These calculated values have been blurred a little, so none is exact.

If approximate HSE06 is used for substitutional magnesium on the aluminum site neighboring substitutional lanthanum on the aluminum site (Mg_Al–La_Al) in corundum (Al2O3), the resulting E_bind (> 0 is attractive) for neutral defects is about 1.14 eV.
Method: approximate HSE06; property: metastable (−/2−) charge transition level below the CBM; structure: substitutional lanthanum on the hafnium site neighboring substitutional fluorine on the oxygen site (La_Hf–F_O) in monoclinic HfO2; value: about -0.1 eV.
Approximate r2SCAN predicts the Qd for diffusion of the Si_Nb-V_Nb complex in bcc Nb to be about 2.47 eV.
Within approximate HSE06, the E_bind (> 0 is attractive) for neutral defects for substitutional lithium on the magnesium site neighboring substitutional boron on the magnesium site (Li_Mg–B_Mg) in rock-salt MgO comes to 6.32 eV.
Method: approximate r2SCAN; property: E_bind (> 0 is attractive) for Ge_Si^{×} + H_i′ ⇌ (Ge_Si–H_i)′; structure: interstitial hydrogen neighboring substitutional germanium on the silicon site (H_i–Ge_Si) in beta-N4Si3 (No. 176); value: 1.03 eV.
The short answer is that the approximate r2SCAN+rVV10 with HSE06 band edges ΔEv (MgSiN2 relative to Cu2CdGeS4) for the MgSiN2(100) (Pna21)/Cu2CdGeS4(110) (Pmn21) heterointerface is -1.5 eV.
With approximate r2SCAN, the unrelaxed work of separation for LaSb/amorphous SiO2 (remark: a learned potential made the glass) is 1.31 J/m^2.
For the Mo Σ5(310) grain boundary with C at interstitial site 2, approximate r2SCAN gives the ΔE_seg per defect as about -2.7 eV.
For reference, the approximate r2SCAN+rVV10 unrelaxed work of separation W_sep for monolayer BiOI on ZrSiSe is about 0.2 J/m^2.
Approximate HSE06 puts the (6+/4+) charge transition level below the CBM for substitutional carbon on the oxygen site (C_O) in monoclinic HfO2 (No. 14) (remark: the host may rearrange around C_O(+6); C_O(+6) may not be converged) at about 3.33 eV.
When diffusion of the Ti_Rh-V_Rh complex in fcc Rh is treated with approximate r2SCAN, the vacancy formation energy (Evf) is 1.97 eV.
The approximate r2SCAN with HSE06 band edges p-type barrier height for Ni2Si on Si(001), with segregated Se (remark: this method failed its lab check) is about 0.18 eV.
Estimated E_bind (> 0 is attractive) for O_i^{•} + O_i^{•} ⇌ (O_i–O_i)^{••} for interstitial oxygen neighboring interstitial oxygen (O_i–O_i) in β-Ga2O3 (No. 12) (approximate r2SCAN): about -0.06 eV.
Property: ΔE_seg per defect; system: a Σ3(112) grain boundary in Cu with Si in hole 1; approximate r2SCAN (Ansatz, relaxing) value: about 0.3 eV.
